A fitted model's guesses for real and hypothetical materials

| Crystal | Space group | Functional | Largest harvesting figure [GPa] |
|---|---|---|---|
| Ni2LaTaO6 | Pc | ML-r2SCAN | 2.5 |
| Cs3La(AsO4)2 | #4 | ML-r2SCAN | 0.4 |
| LuAsO3 | #160 | ML-r2SCAN | 4.8 |
| ordered Ge0.4375Si0.5625 | #6 | ML-r2SCAN | 0.0 |